Predictions of a model fitted to DFT for real and hypothetical materials (not simulated directly):

triclinic MgScSnBiO6 in P-1 | ML-HSE06, of the electrons alone, at long wavelengths | refractive index n: 2.1
CaY10Si3Ir2O27 in C2/c | ML-r2SCAN and HSE06 | refractive index n: 2.0
monoclinic La2InGaAsO7 in C2/m | ML-PBEsol+U | refractive index n: 2.3
tetragonal terbium oxytelluride in I4/mmm | ML-HSE06, of the electrons alone, at long wavelengths | refractive index n: 2.5
tetragonal K9Sr9CdBi3O22 in I4mm | ML-r2SCAN, of the electrons alone, at long wavelengths | refractive index n: 1.9
Sr3Mn2O7 in Cmc21 | ML-r2SCAN+U and PBEsol+U | refractive index n: 2.7
Ca2CrNbO6 in Fm-3m | ML-r2SCAN+U and HSE06 | refractive index n: 2.2
TlBiS2 in Fmm2 | ML-HSEsol, of the electrons alone, at long wavelengths | refractive index n: 3.4
orthorhombic Rb3AgSi4 in Pmmn | ML-DFT-HSE06 | refractive index n: 2.5
triclinic CdIn2Te3Se in P1 | ML-r2SCAN and r2SCAN+rVV10 | refractive index n: 2.9
ericlaxmanite (Cu4O(AsO4)2) | ML-DFT-HSE06 | refractive index n: 1.9
monoclinic Ba2LaAg5O6 in C2/m | ML-r2SCAN, of the electrons alone, at long wavelengths | refractive index n: 2.4
chalcopyrite BeGeAs2 | ML-DFT-HSE06 | refractive index n: 3.2
monoclinic Ge(SeO3)2 in P2_1/c | ML-r2SCANh, of the electrons alone, at long wavelengths | refractive index n: 1.8
orthorhombic BaRu2O6 in Pnma | ML-DFT-HSE06 | refractive index n: 3.1
monoclinic Mg3Si3Ag6Te4S8 in P2/m | ML-DFT-r2SCAN | refractive index n: 2.6